## non-crystalline B17.3Si15.7Na6.3O60.6
ML-r²SCAN+rVV10 results
remark: a learned potential made the glass
mass per unit volume: 2.13 g/cc

## non-crystalline Hf–Zr–O–N (20.9 at.% Hf, 16.5 at.% Zr, 38.2 at.% O and 24.4 at.% N)
ML-r²SCAN+rVV10 results
remark: a learned potential made the glass
mass per unit volume: 8.04 g/cc

## non-crystalline In21.8Sn11.1Ge4.1O63
ML-r²SCAN+rVV10 results
remark: a learned potential made the glass
mass per unit volume: 6.55 g/cc

## amorphous Y58Ga24Al18 oxide
ML-r²SCAN+rVV10 results
remark: a learned potential made the glass
mass per unit volume: 4.84 g/cc

## non-crystalline Zn35.2P6.2Al3.1O55.5
ML-r²SCAN+rVV10 results
remark: a learned potential made the glass
mass per unit volume: 4.79 g/cc

## non-crystalline Pb19Bi15.6Ti7.6O57.7
ML-r²SCAN+rVV10 results
remark: a learned potential made the glass
mass per unit volume: 7.75 g/cc

## non-crystalline P23.3B5.2Al2.1O69.3
ML-r²SCAN+rVV10 results
remark: a learned potential made the glass
mass per unit volume: 2.44 g/cc

## non-crystalline Hf15.24Nb10.16Si5.71Al0.63O68.25
ML-r²SCAN+rVV10 results
remark: a learned potential made the glass
mass per unit volume: 6.17 g/cc

## amorphous Ge25Se67Te8
ML-r²SCAN+rVV10 results
remark: a learned potential made the glass
mass per unit volume: 4.27 g/cc

## non-crystalline Ge18.4Zr11.2La4.4O65.9
ML-r²SCAN+rVV10 results
remark: a learned potential made the glass
mass per unit volume: 4.93 g/cc

## amorphous As23Si20Sb6Se51
ML-r²SCAN+rVV10 results
remark: a learned potential made the glass
mass per unit volume: 3.89 g/cc

## non-crystalline Si27.2Zn4.5Zr3.1O65.2
ML-r²SCAN+rVV10 results
remark: a learned potential made the glass
mass per unit volume: 2.70 g/cc

## non-crystalline Hf17.7Al9.6Y7.7Sr1.8O63.2
ML-r²SCAN+rVV10 results
remark: a learned potential made the glass
mass per unit volume: 6.96 g/cc

## non-crystalline Ta22.3Nb6.3O71.4
ML-r²SCAN+rVV10 results
remark: a learned potential made the glass
mass per unit volume: 6.70 g/cc

## non-crystalline Si18.1Al8P7.4O66.6
ML-r²SCAN+rVV10 results
remark: a learned potential made the glass
mass per unit volume: 2.33 g/cc

## amorphous Si46Y41Mo13 oxide
ML-r²SCAN+rVV10 results
remark: a learned potential made the glass
mass per unit volume: 4.07 g/cc